{"formula": "HoCo₃Fe₂", "sg": "P6/mmm", "xc": "ML-r2SCAN meta-GGA", "unscreened Drude plasma energy [eV]": 4.21}
{"formula": "Tl₄V₃CrO₁₄", "sg": "C2", "xc": "ML-r2SCAN+U+rVV10", "saturation magnetisation μ_0M_s [T]": 0.074}